Surrogate-model predictions

ML-HSE06 gives a defect pair of a sodium interstitial defect and substitutional aluminum in diamond cubic Si an association energy (EF = Ev + Eg/2, positive = bound) of 0.57 eV. ML-estimated HSE06 gives a defect pair of a hydrogen interstitial defect and tellurium incorporated on the oxygen sublattice in α-quartz SiO2 (space group #154) an association energy (Te_O^0 + H_i^+ -> (Te_O–H_i)^+, positive = bound) of 0.86 eV. ML-HSE06 gives a defect pair of titanium incorporated on the silicon sublattice and silver incorporated on the silicon sublattice in sinoite (Si2N2O) an association energy (neutral pair from neutral constituents, positive = bound) of 0.53 eV. ML-estimated HSE06 predicts that a vacancy of B next to interstitial F in h-BN (space group P63/mmc) has an association energy (Vac_B^- + F_i^- -> (Vac_B–F_i)^2-, positive = bound) of 1.22 eV. ML-estimated HSE06 gives Li on Al's site next to Sn on Al's site in α-Al2O3 (space group R-3c) an association energy (neutral pair from neutral constituents, positive = bound) of 5.56 eV. surrogate HSE06 predicts that a defect pair of copper incorporated on the beryllium sublattice and a beryllium antisite on the oxygen site in α-BeO has an association energy (Be_O^4+ + Cu_Be^0 -> (Be_O–Cu_Be)^4+, positive = bound) of 2.14 eV. ML-HSE06 predicts that Ca on Al's site next to W on Al's site in wurtzite AlN (space group P63mc) has an association energy (Ca_Al^- + W_Al^3+ -> (Ca_Al–W_Al)^2+, positive = bound) of 1.65 eV. surrogate HSE06 gives a defect pair of titanium incorporated on the hafnium sublattice and manganese incorporated on the hafnium sublattice in HfO2 (space group #29) an association energy (Mn_Hf^2- + Ti_Hf^0 -> (Mn_Hf–Ti_Hf)^2-, positive = bound) of 0.2 eV. ML-HSE06 gives a defect pair of tantalum incorporated on the hafnium sublattice and phosphorus incorporated on the zirconium sublattice in HfZrO4 (space group #7) (atomically ordered alloy) an association energy (P_Zr^2+ + Ta_Hf^+ -> (P_Zr–Ta_Hf)^3+, positive = bound) of 0.17 eV. estimated HSE06 gives a defect pair of a copper interstitial defect and aluminum incorporated on the indium sublattice in bixbyite In2O3 (space group #206) an association energy (neutral pair from neutral constituents, positive = bound) of 0.42 eV. surrogate HSE06 gives a defect pair of tellurium incorporated on the silicon sublattice and a silicon antisite on the carbon site in 4H-SiC an association energy (Si_C^0 + Te_Si^2+ -> (Si_C–Te_Si)^2+, positive = bound) of 0.53 eV. surrogate HSE06 gives a defect pair of bromine incorporated on the nitrogen sublattice and arsenic incorporated on the nitrogen sublattice in wurtzite GaN (space group #186) an association energy (EF = Ev + Eg/2, positive = bound) of 0.06 eV. ML-estimated HSE06 gives a defect pair of an indium vacancy defect and sodium incorporated on the gallium sublattice in CuAu-I ordered InGaAs2 (space group #115) (atomically ordered alloy) an association energy (Na_Ga^- + Vac_In^- -> (Na_Ga–Vac_In)^2-, positive = bound) of 0.74 eV.